Machine-learning estimates for real and hypothetical materials:

* ordered GeTe0.25S0.75 (#160): ML-r²SCAN+rVV10 vibrational contribution to the free energy at 1000 K -439 meV/atom
* SrCr2O4 (Pbcm): ML-r²SCAN+U vibrational contribution to the free energy at 1000 K -188 meV/atom
* SrMg14Ni3W4O30 (P-1): ML-r²SCAN+U vibrational contribution to the free energy at 1000 K -184 meV/atom
* SnTeS (#25): ML-r²SCAN+rVV10 vibrational contribution to the free energy at 1000 K -460 meV/atom
* LaAc5P6 (#12): ML-r²SCAN+rVV10 vibrational contribution to the free energy at 1000 K -433 meV/atom
* ZnAl4Sb4S (R3m): ML-r²SCAN+rVV10 vibrational contribution to the free energy at 1000 K -380 meV/atom
* GdBi2O4I (#123): ML-r2SCAN meta-GGA vibrational contribution to the free energy at 1000 K -344 meV/atom
* CaGaF5 (#20): ML-r2SCAN meta-GGA vibrational contribution to the free energy at 1000 K -271 meV/atom
* kotoite-type nickel orthoborate: ML-r²SCAN+U vibrational contribution to the free energy at 1000 K -130 meV/atom
* Nb2In (#136): ML-r2SCAN meta-GGA vibrational contribution to the free energy at 1000 K -409 meV/atom
* Co13Al11 (#123): ML-r2SCAN meta-GGA vibrational contribution to the free energy at 1000 K -255 meV/atom
* Mg2SiSn2Sb2P3 (I212121): ML-r2SCAN meta-GGA vibrational contribution to the free energy at 1000 K -370 meV/atom
* BaCl2F8 (P-43m): ML-r2SCAN meta-GGA vibrational contribution to the free energy at 1000 K -353 meV/atom
* LiSiAsTe (#29): ML-r2SCAN meta-GGA vibrational contribution to the free energy at 1000 K -361 meV/atom
* YPt4La4 (P63/mmc): ML-r2SCAN meta-GGA vibrational contribution to the free energy at 1000 K -564 meV/atom
* ScFe4N2 (P42/mnm): ML-r2SCAN meta-GGA vibrational contribution to the free energy at 1000 K -264 meV/atom
* Pt3Si2 (#62): ML-r2SCAN meta-GGA vibrational contribution to the free energy at 1000 K -398 meV/atom
* MgZnSi2N4 (#156): ML-r2SCAN meta-GGA vibrational contribution to the free energy at 1000 K -112 meV/atom
* BaCrF5 (#15): ML-r²SCAN+U vibrational contribution to the free energy at 1000 K -317 meV/atom
* KYbSiS4 (#4): ML-r2SCAN meta-GGA vibrational contribution to the free energy at 1000 K -365 meV/atom
* Sr2GaBi5 (#107): ML-r2SCAN meta-GGA vibrational contribution to the free energy at 1000 K -622 meV/atom
* WIrP2 (#194): ML-r2SCAN meta-GGA vibrational contribution to the free energy at 1000 K -307 meV/atom
* Sc2GeO5 (#62): ML-r2SCAN meta-GGA vibrational contribution to the free energy at 1000 K -183 meV/atom
* Mg2GaCr3S8 (#166): ML-r2SCAN meta-GGA vibrational contribution to the free energy at 1000 K -287 meV/atom